Learned estimates of DFT results for real and hypothetical materials.

## MgSnSbP in Cc, #9
ML-r2SCAN+rVV10 results
electron effective mass m*: 0.16 m₀

## SrZn3Cr4Se8S2 in Cm, #8
ML-r2SCAN+rVV10 results
electron effective mass m*: 1.3 m₀

## Rb3KAu2As2 in Pm
ML-r2SCAN+rVV10 results
electron effective mass m*: 0.4 m₀

## CaMn4Si2O12 in P21/m, #11
ML-r2SCAN+U results
electron effective mass m*: 3 m₀

## Na3FrPu2O6 in C2/m
ML-r²SCAN results
electron effective mass m*: 12 m₀

## LiAsTe2 in R-3, #148
ML-r²SCAN results
electron effective mass m*: 0.5 m₀

## Na2CuAsS4 in I-4, #82
ML-r²SCAN results
electron effective mass m*: 1.2 m₀

## Ca4PdSe3 in R-3m
ML-r2SCAN+rVV10 results
electron effective mass m*: 0.5 m₀

## Ca4PH5 in C2/m
ML-r2SCAN+rVV10 results
electron effective mass m*: 0.6 m₀

## Ge16H15ClN4O2 in P-1, #2
ML-r2SCAN+rVV10 results
electron effective mass m*: 1.3 m₀

## KMgCrF6 in P-31c, #163
ML-r2SCAN+U results
electron effective mass m*: 35 m₀

## cubic perovskite rubidium calcium hydride
ML-r²SCAN results
electron effective mass m*: 0.5 m₀

## Co3TiO8 in P63mc, #186
ML-r2SCAN+U results
electron effective mass m*: 15 m₀

## Cs2MgCaCl6 in P-3m1
ML-r2SCAN+U+rVV10 results
electron effective mass m*: 0.5 m₀

## K2ScGaBr6 in R-3, #148
ML-r2SCAN+rVV10 results
electron effective mass m*: 2.2 m₀

## Na2LiAmI6 in Fm-3m
ML-r2SCAN+rVV10 results
electron effective mass m*: 4 m₀

## SiGe2N6H12F6 in C2/m, #12
ML-r2SCAN+rVV10 results
electron effective mass m*: 0.6 m₀

## AgAu(OH)2 in C2, #5
ML-r2SCAN+rVV10 results
electron effective mass m*: 0.6 m₀

## α-CaCl2·4H2O
ML-r2SCAN+rVV10 results
electron effective mass m*: 0.5 m₀

## MgTeAs12O30 in P3, #143
ML-r²SCAN results
electron effective mass m*: 0.4 m₀

## CsSiON in Pca21
ML-r²SCAN results
electron effective mass m*: 0.5 m₀

## BaV2O6 (barium metavanadate) in C222, #21
ML-r2SCAN+U results
electron effective mass m*: 4 m₀

## K3NiTe2 in Pmn21, #31
ML-r2SCAN+rVV10 results
electron effective mass m*: 6 m₀

## Tl3BiMnO6 in C2
ML-r2SCAN+U results
electron effective mass m*: 0.8 m₀